Rough figures, taken from calculations and perturbed at random

approximate HSE06 run on 4H-SiC, (B(Si) + B(Si)) complex finished: acceptor ionization energy (0/-1) = 0.84 eV
approximate HSE06 run on ferroelectric orthorhombic HfO2, O(i) center finished: ε(0/-2) − Ev = 2.16 eV
approximate HSE06 run on beta-Ga2O3 (space group C2/m), (V(O) + Al(Ga)) complex (remark: Al_Ga–v_O(+2) has rearranged away from the named sites) finished: ε(+2/0) − Ev = 2.98 eV
approximate HSE06 run on wurtzite GaN (space group P6_3mc), (Zn(Ga) + Li(Ga)) complex (remark: the host may rearrange around Li_Ga–Zn_Ga(+1); a lower state of Li_Ga–Zn_Ga(+1) may be missing; the host may rearrange around Li_Ga–Zn_Ga(0)) finished: ε(+1/0) − Ev = 0.69 eV
approximate HSE06 run on alpha-Al2O3 (space group R-3c), Si on Al's site next to interstitial H finished: ε(+2/0) − Ev = 4.91 eV
approximate HSE06 run on zinc-blende GaAs (space group F-43m), N on As's site next to interstitial Li (remark: the host may rearrange around N_As–Li_i(-1)) finished: ε(+1/-1) − Ev = 1.34 eV
approximate HSE06 run on diamond cubic Si (space group Fd-3m), (Cr(i) + Au(Si)) complex finished: ε(+1/0) − Ev = 0.21 eV
approximate HSE06 run on α-quartz SiO2, (Na(i) + Sn(Si)) complex (remark: the host may rearrange around Sn_Si–Na_i(-1)) finished: acceptor ionization energy (0/-1) = 5.23 eV